Approximate values: calculated results with some random noise added.

Density functional theory with approximate r2SCAN+rVV10 puts the interfacial work of separation for Pt3Sn(111) on WSi2(001) (molybdenum disilicide structure) (remark: this method failed its lab check) at 3.3 J m-2.
In the case of Zn incorporated on Ge or Si sites at the boundary between the Si0.5Ge0.5 layer and the underlying Si(111) (at a coverage of 1.95 × 10¹⁴ atoms cm⁻²) (remark: the alloy is an ordered stand-in), the ΔE_seg (Si0.5Ge0.5 bulk → interface) from approximate HSE06 hybrid DFT is 0.06 eV.
Checked the approximate HSE06 hybrid DFT ΔE_seg (GaAs bulk → interface) for a substitutional Mn impurity (Ga or In site) at the In0.5Ga0.5P/GaAs(001) interface (at a coverage of 1.56 × 10¹⁴ atoms cm⁻²) and got about -0.2 eV.
With exchange and correlation described by approximate r2SCAN meta-GGA, the ΔE_seg (GaSb bulk → interface) for the InAs/GaSb(001) heterojunction with an interfacial Cu interstitial (at a coverage of 1.33 × 10¹⁴ atoms cm⁻²) is -0.14 eV.
If approximate r2SCAN+rVV10 with HSE06 band edges is used for BiClTe on phosphorene (remark: this method failed a lab check: barrier for holes), the resulting Ev(bottom layer) - Ev(top layer) is about 0.27 eV.
The predicted metastable (3+/2+) level relative to the valence band maximum for substitutional Cl on the O site adjacent to substitutional Hf on the Zr site in baddeleyite (zirconium oxide) (remark: Cl_O–Hf_Zr(+3) has rearranged away from the named sites; the host may rearrange around Cl_O–Hf_Zr(+3)), using approximate r2SCAN meta-GGA, is about 0.26 eV.
If approximate HSE06 hybrid DFT is used for substitutional C on the O site adjacent to an interstitial H atom in quartz (silicon dioxide) (#154), the resulting pairing energy (> 0 is attractive) for neutral pair from neutral constituents is 5.2 eV.
Approximate r2SCAN with hybrid band edges puts the Ec(insulator) - Ec(semiconductor) for an a-Hf0.9Sr0.1O1.16N0.5 gate dielectric on GaN (remark: a learned potential made the glass; this method failed a lab check: barrier for electrons) at about 1.4 eV.
Q: What is the approximate PBE0 (2+/0) level relative to the valence band maximum for substitutional N on the O site adjacent to an interstitial H atom in monoclinic gallia? A: 1.89 eV.
For Zn incorporated on Ge or Si sites at the boundary between the Si0.75Ge0.25 layer and the underlying Si(001) (at a coverage of 1.69 × 10¹⁴ atoms cm⁻²) (remark: the alloy is an ordered stand-in), the energy change on moving the impurity from the main interface site to the Si site in the bulk of Si0.75Ge0.25 expected from approximate HSE06 hybrid DFT is -0.1 eV.
The approximate r2SCAN+rVV10 with HSE06 band edges number for the Ec(film) - Ec(substrate) of Cmcm Ta3N5(001) on F-43m AlSb(110) is -1.60 eV.
For the partitioning energy (bulk Al0.25Ga0.75N minus bulk GaN) of interfacial N-site Te in the Al0.25Ga0.75N/GaN(0001) heterostructure (at a coverage of 2.85 × 10¹⁴ atoms cm⁻²), approximate r2SCAN meta-GGA yields about 0.30 eV.
Approximate r2SCAN meta-GGA puts the ΔEm ([0 0 1] direction) for diffusion of interstitial vanadium in zircon-type ZrSiO4 (#141, charge state +2, unpaired electrons: 3) at about 1.0 eV.
Question: For vacancy-assisted diffusion of substitutional Zr on Ta sites in bcc tantalum metal (#229), what is the binding energy between a solute atom and a vacancy (positive if favourable) in approximate r2SCAN meta-GGA? Answer: about 0.5 eV.
